Estimates, from a fitted model

For each compound: ML-estimated energy gap [electronvolts]; ML-estimated Debye temperature [kelvin]
MgAs2 is 1.58 267
Ag3SBr0.3I0.7 is 1.01 139
Rb0.4Na0.6TaO3 is 3.73 494
ZnAg2TiS4 is 1.97 226
Ga0.85Ag0.15P is 1.58 373
Ga2Ag3Sn3As2P3 is 0.58 228
BaSr2AlN3 is 1.83 305
Sr1.96Ba0.04YTaO6 is 4.70 448
Y0.53Sc0.47VO4 is 3.51 487
RbScCd2In4S10 is 2.30 231
La2MgSO6 is 4.98 418
Cs3P is 1.05 108
K2SnAs2Se6 is 1.50 167
AgTa0.36Nb0.64O3 [No. 57] is 2.79 357
CsScAs3 is 0.70 215
CsZn4In5S12 is 2.79 241
ZnY2O4 is 4.73 463
CsInAg3PS6 is 2.59 202
Cs3As1.19Bi0.81Cl9 [No. 150] is 2.85 149
AlP0.83Sb0.17 is 1.85 454
Na2Ga6RuO12 is 2.60 441
SrCdSiTe4 is 1.61 166
Cu3TaS3.67Te0.33 is 2.58 255
La3SiAg3Se8 is 1.92 212